Output of a DFT surrogate for possibly hypothetical materials (not calculations).

ML-DFT-r2SCAN run on orthorhombic Rh3Te2 in Ibam, orthorhombic finished: cohesive energy Ec including the spin-orbit interaction = 4.21 eV/atom
ML-r²SCAN+rVV10 shifted to the HSE06 gap run on monoclinic BiIrBr6 in C2, monoclinic finished: birefringence in the long-wavelength limit = 0.099
ML-r²SCAN+rVV10 run on rhombohedral LiGeCl3 in R3c, rhombohedral finished: predicted Eg^dir (with SOC) = 4.17 eV
ML-r²SCAN+rVV10 run on trigonal Sr2InBiSb in P3m1, trigonal finished: interband ε2 at 1.5 eV = 9.0
ML-DFT-r2SCAN run on tetragonal Ti2MnRuPt2Ga2 in P-4m2, tetragonal finished: average imaginary part of the interband relative permittivity (800–2500 nm) = 26.1
ML-DFT-r2SCAN run on orthorhombic ZnBeTe2 in Pmn21, orthorhombic finished: elastic stiffness C11 = 105 GPa
ML-r²SCAN+rVV10 run on rhombohedral TlCu2AsF11 in R-3, rhombohedral finished: saturation magnetization = 0.075 T
ML-DFT-HSE06 run on monoclinic AlHfTaO6 in P21/c, monoclinic finished: predicted direct band gap = 5.30 eV